Estimates from a network trained on simulations.

ML-DFT (r2SCAN) predicts that Fe14Cd2ZnSe19 (P-3, No. 147) has a hole polaron binding of 20.9 meV.
ML-DFT (r2SCAN) gives ordered Sr0.5Ca0.5O (Pnma, No. 62) a hole polaron binding of 296 meV.
ML-DFT (r2SCAN) predicts that Nd2O2(CN2) (P-3m1) has a hole polaron binding of 340 meV.
ML-DFT (r2SCAN) predicts that BeMgSe2 (Pna2_1, No. 33) has a hole polaron binding of 62 meV.
ML-r2SCAN+rVV10 and r2SCAN predicts that MgGe4S5 (R3m) has a hole polaron binding of 32 meV.
ML-DFT (r2SCAN) predicts that Gd4MgS7 (Cm) has a hole polaron binding of 73 meV.
ML-DFT (r2SCAN) gives Al4Zn7CuAs4O24 (Cmmm) a hole polaron binding of 300 meV.
ML-DFT (r2SCAN) predicts that Bi2CaO4 (C2/m) has a hole polaron binding of 204 meV.
ML-DFT (r2SCAN) gives CdSrSi2P4 (I-4, No. 82) a hole polaron binding of 18.3 meV.
ML-DFT (r2SCAN) predicts that Au2Ba5Se8 (C2, No. 5) has a hole polaron binding of 44 meV.
ML-DFT (r2SCAN) predicts that GaLiSeN (Cc, No. 9) has a hole polaron binding of 57 meV.
ML-DFT (r2SCAN) predicts that Ho2O2S (P-3m1, No. 164) has a hole polaron binding of 137 meV.